Estimates, from a fitted model

ML-estimated thermal conductivity [W/(m K)]
LaSb12Mo4: 2.29
CaCu3Ni2: 62
K3ZnAg9Te7: 0.238
orthorhombic CuTlTe2 (Pnma): 1.15
Ce2Co12Ni7: 23.6
Cs3Bi2Br6Cl3: 0.220
BaCuSb: 2.58
NaYS2O8: 2.77
LiGdSe2: 1.81
SmYO3: 2.53
Al2Ge2S5: 2.34
GeC: 536
Nb2Fe3Co4O14: 3.27
CrSnSb5Se10: 0.66
In3LiTe5: 1.39
monoclinic Rb2TiO3 (C2/c): 1.54
rhombohedral AgHoSe2 (R-3m): 0.96
RbLu(WO4)2: 2.71
Co3Al2Ge3O12: 4.37
ordered Mg2Sn0.75Si0.25: 3.84
NaYTe2: 1.98
CaLaDy3Sc2S10: 1.18
PrHf12Fe6Sb16: 3.60
Li0.86Ag0.14InSe2: 2.18
Ga0.1Li2.9As: 3.29
Ag3SnTi7: 4.33
Cs2Na3FeF8: 1.39
Cr6S: 6.3
Li3PS3: 1.80
KMgPd: 33.5